Estimated by a model fitted to DFT

ML-estimated HSE06 gives interstitial N beside substitutional Ca on the Hf sublattice in monoclinic HfO2 (P21/c) an energy released by the reaction Ca_Hf(-2) + N_i(-3) → Ca_Hf–N_i(-5) of -0.92 eV.